Estimates, from a fitted model

For each compound: ML-estimated band gap [eV]; ML-estimated formation energy [eV/at.]; ML-estimated atomic volume Ω [Å^3]
La0.4Co0.6MoN3, 0.9 -0.49 12.96
CaEuSO, 1.9 -2.88 20.2
Al0.5Co0.5N, 1.5 -0.73 10.19
Ce0.85La0.15Cd3P3, 0.70 -0.63 23.4
BiCo2RbO5, 1.1 -1.41 14.13
TcBa2O4, 1.3 -2.64 15.54
Ag2OSe2, 1.2 -0.19 19.87
NaCeSe2, 2.2 -1.96 27.6
Cs2.94K0.06Sb, 1.4 -0.54 48.0
K0.1Na1.9MnGe2Se6, 2.0 -0.72 26.6
CdMg9LiAs7, 1.7 -0.72 22.3
Mo2CaSeO9 (P21), 3.3 -2.01 13.96
SnCdTl2Se4, 1.2 -0.49 27.9
Ba2SiNiB2O8, 4.2 -2.87 12.41
Nb2NdSbO8, 3.5 -2.83 13.49
NiIn2O4, 2.6 -1.71 12.01
NaBe2BS3F2, 5.2 -1.90 16.36
Cu7GeSe5K, 1.2 -0.34 19.27
SrFBiSe2, 0.77 -1.84 25.0
Ba4Re2Pb2S4O11, 1.8 -2.02 18.86
In0.81Ga0.19As, 0.52 -0.30 26.8
MnI1.98Cl0.02, 4.2 -0.81 34.3
Pb0.6Ba0.4S, 1.8 -1.28 29.0
Sr3GeSb2O8, 3.4 -2.42 16.18
InTl2SbSe5, 1.3 -0.38 28.9
Fe2Ge0.01Si0.99O4, 3.3 -2.19 10.85
Nd2K3ClS11, 2.5 -1.32 25.7
RbBr0.9I0.1, 6.5 -1.99 41.7
CaIBiO2, 3.2 -1.95 21.8
KEuCl3, 3.1 -2.57 30.8
Cs7NbP0.8As3.2 (Pmn21), 1.2 -0.61 40.9
Ba0.3Ga2Mg0.7GeS6, 3.3 -1.04 22.4